Approximate values from a learned model for possibly hypothetical materials:

| Crystal | Space group | Theory | Longitudinal sound speed [km/s] |
|---|---|---|---|
| SrZrNi | P2_1/m | ML-r²SCAN+rVV10 | 3.49 |
| Zr2Ni6Si | C2/m | ML-r²SCAN | 5.97 |
| Ti20Ga3Cu12NiPd4 | Pmma | ML-r²SCAN | 5.60 |
| CoGaSbO6 | C2/c | ML-r²SCAN+U | 7.04 |
| C9H11AlO2Se | P-1 | ML-r²SCAN+rVV10 | 3.07 |
| Hf4AlP | P4/mcc | ML-r²SCAN | 4.76 |
| AgAu6Bi | P4/mmm | ML-r²SCAN | 2.87 |
| C18F18Eu2I2O22 | P-1 | ML-r²SCAN+rVV10 | 2.93 |
| NaMg4As3 | P4/mmm | ML-r²SCAN | 4.74 |
| Tc3P29Pd21 | Amm2 | ML-r²SCAN | 5.65 |
| Ra2BiVO6 | Cmc21 | ML-r²SCAN | 3.14 |
| Th9Mg8Zn4P6 | P-3m1 | ML-r²SCAN | 4.32 |
| C6H20CaN2O12 | P-1 | ML-r²SCAN+U+rVV10 | 4.67 |
| CaTa2ZnSe4 | P-1 | ML-r²SCAN | 4.09 |
| Gd3AlO | Pm-3m | ML-r²SCAN | 4.34 |
| CaMgSc2Al4Pd4 | Ima2 | ML-r²SCAN | 5.19 |
| LaSc3S6 | I4_1/amd | ML-r²SCAN | 6.02 |
| Zr8C4Bi | C2/m | ML-r²SCAN | 5.69 |
| YCr3(BO3)4 (yttrium chromium borate) | R32 | ML-r²SCAN+U | 8.46 |
| Mn3VS8 | R-3m | ML-r²SCAN+rVV10 | 4.36 |
| Sr5NbN4F2 | Amm2 | ML-r²SCAN | 4.78 |
| La4CuIn12 | Im-3m | ML-r²SCAN | 3.67 |
| Hf2Ir3Zn | P-3m1 | ML-r²SCAN | 3.99 |
| KCaTlH2F2 | I4/mmm | ML-r²SCAN+U | 3.42 |